All values below are estimates from a machine-learned model of what the named method would give, not calculations or measurements. Some random noise has been added.

System: monolayer MoS2 containing Be on the Mo sublattice and substitutional Ba on the Mo site as nearest neighbours (remark: all defects neutral); functional: surrogate HSE06; binding energy: about 2.19 eV.
We report the surrogate HSE06 binding energy (separated minus paired, all defects neutral) for the Cu_i defect as a nearest neighbour of the Cl_S substitutional defect in zinc-blende ZnS as about 0.5 eV.
If you need the pair binding strength (energy by which the neutral pair lies below its separate neutral constituents) for a single vanadium adatom paired with an added Au atom on top of the layer at nearest-neighbour distance in monolayer MoSe2, surrogate HSE06 gives 1.8 eV.
The surrogate HSE06 functional places the binding energy (neutral pair relative to its separate neutral parts, positive if bound) for the first-neighbour pair formed by interstitial Ag and a single Al interstitial in In0.5Ga0.5As, with In and Ga in alternate (001) planes (the real alloy is mostly random) at 0.30 eV.
If surrogate HSE06 is used for the In-on-B substitution next to Zn at an interstitial site in BAs (F-43m) (remark: all defects neutral), the resulting defect-defect binding energy is 0.5 eV.
Q: What is the surrogate HSE06 pairwise binding energy for the Se_C substitutional defect and Sr at a site normally held by Si side by side in 3C-SiC (remark: all defects neutral)? A: 3.33 eV.
